{"formula": "Th2Fe2I", "sg": "P63/mmc, #194", "xc": "ML-DFT-PBEsol", "phonon-limited resistivity at 300 K [μΩ cm]": 92}
{"formula": "amorphous 66.7GeO2·19SnO2·5.8Ga2O3·8.5ZnO", "xc": "ML-DFT-r2SCAN", "remark": "a learned potential made the glass", "static dielectric constant": 9.0}
{"formula": "Pt(001) on a CaF2(110) substrate", "xc": "ML-r2SCAN+rVV10", "remark": "this method failed a lab check", "work of separation [J/m²]": 0.61}
{"formula": "junction between MgZnO (6.25% Mg) and In0.0625Al0.3125Ga0.625N grown on Al0.4375Ga0.5625N(10−10)", "xc": "ML-HSE06 with spin–orbit coupling", "remark": "this method failed a lab check", "hole barrier from the first layer into the second [eV]": 0.19}